Estimates for ideal, clean interfaces

| compound | functional | remark | work of separation [J/m²] |
|---|---|---|---|
| ScAl<sub>3</sub>N<sub>4</sub>(010) [wurtzite (11-20)] on top of KH(110) | ML-predicted r²SCAN+rVV10 | - | 1.09 |
| Cr(110) on top of rhombohedral CuAlO<sub>2</sub>(01-12) | ML-predicted r²SCAN+rVV10 | this method failed a lab check: work of separation | 1.89 |
| NbSb<sub>2</sub>(001) on top of NiSi(111) | ML-predicted r²SCAN+rVV10 | - | 3.08 |
| I4/mmm In(101) on Fd-3m PrPt2(111) | ML-predicted r²SCAN+rVV10 | - | 2.44 |